Predictions of a model fitted to DFT for known or invented materials (not first-principles results).

Calculations on a single Al ↔ Mg site swap in CaMgAl2As2Se2 (No. 2) (charge: 0) with ML-r²SCAN yield a site-exchange energy for two neighboring atoms of 1.00 eV.
With ML-r2SCAN+rVV10, we obtain for Rb and Si on each other's sites in RbKSiTe3 (P-1) (charge: 0) a site-exchange energy for two neighboring atoms of 2.58 eV.
Calculations on a single Cu ↔ Ga site swap in DyCuGa (No. 12) (charge: 0) with ML-r2SCAN+rVV10 yield a site-exchange energy for two neighboring atoms of 0.40 eV.
Calculations on a single Si ↔ Sr site swap in SrSi2 (No. 191) (charge: 0) with ML-r²SCAN yield a site-exchange energy for two neighboring atoms of 3.77 eV.
Calculations on a single Ce ↔ K site swap in K2CeO2 (No. 139) (charge: 0) with ML-r²SCAN yield a site-exchange energy for two neighboring atoms of 2.09 eV.
Calculations on a single Au ↔ Pd site swap in AuPd5P (No. 123) (charge: 0) with ML-r²SCAN yield a site-exchange energy for two neighboring atoms of 0.43 eV.
Calculations on a single Ir ↔ Ni site swap in NiIr (No. 221) (charge: 0) with ML-r²SCAN yield a site-exchange energy for two neighboring atoms of 0.33 eV.
With ML-r²SCAN, we obtain for a single O ↔ K site swap in K5Li10O8 (No. 8) (charge: 0) a site-exchange energy for two neighboring atoms of 3.16 eV.
Calculations on a single Ca ↔ In site swap in Ca19In8Zn7 (No. 225) (charge: 0) with ML-r²SCAN yield a site-exchange energy for two neighboring atoms of 1.27 eV.
Calculations on a single Cr ↔ Mn site swap in SrMnCrO6 (No. 149) (charge: 0) with ML-r2SCAN+U yield a site-exchange energy for two neighboring atoms of 0.21 eV.
With ML-r²SCAN, we obtain for a single Ag ↔ Zn site swap in AgZn2InSe4 (No. 121) (charge: 0) a site-exchange energy for two neighboring atoms of 0.23 eV.
With ML-r²SCAN, we obtain for a single Ni ↔ Pt site swap in ScNiPtGa (No. 216) (charge: 0) a site-exchange energy for two neighboring atoms of 0.05 eV.
Calculations on a single Ru ↔ In site swap in Ru3InO6 (No. 65) (charge: 0) with ML-r²SCAN yield a site-exchange energy for two neighboring atoms of 1.08 eV.
Calculations on a single Lu ↔ P site swap in Lu3P2Se (No. 164) (charge: 0) with ML-r²SCAN yield a site-exchange energy for two neighboring atoms of 8.15 eV.
Calculations on a single Cu ↔ Ga site swap in Cu2Ga2O5 (No. 33) (charge: 0) with ML-r²SCAN yield a site-exchange energy for two neighboring atoms of 0.87 eV.
Calculations on a single Ga ↔ Ge site swap in RhGaGe (No. 70) (charge: 0) with ML-r²SCAN yield a site-exchange energy for two neighboring atoms of 0.07 eV.
Calculations on Ga and Sm on each other's sites in K2Sm3InGa6O16 (Fdd2) (charge: 0) with ML-r²SCAN yield a site-exchange energy for two neighboring atoms of 2.28 eV.
With ML-r2SCAN+rVV10, we obtain for a single S ↔ O site swap in Mo2O3S (No. 187) (charge: 0) a site-exchange energy for two neighboring atoms of 0.99 eV.
Calculations on a single Co ↔ Nb site swap in NbCoGe (No. 62) (charge: 0) with ML-r²SCAN yield a site-exchange energy for two neighboring atoms of 2.71 eV.
Calculations on Rb and Pb on each other's sites in Rb2Pb4O7 (P-1) (charge: 0) with ML-r²SCAN yield a site-exchange energy for two neighboring atoms of 1.25 eV.
With ML-r²SCAN, we obtain for In and Ti on each other's sites in InTi3S6 (P-31m) (charge: 0) a site-exchange energy for two neighboring atoms of 1.59 eV.
With ML-r²SCAN, we obtain for a single Bi ↔ Y site swap in Y3BiC (No. 221) (charge: 0) a site-exchange energy for two neighboring atoms of 5.28 eV.
With ML-r²SCAN, we obtain for a single Hg ↔ Ag site swap in Ag2HgZn2 (No. 127) (charge: 0) a site-exchange energy for two neighboring atoms of 0.11 eV.
With ML-r²SCAN, we obtain for a single P ↔ Ba site swap in Ba2Co5P4 (No. 12) (charge: 0) a site-exchange energy for two neighboring atoms of 4.90 eV.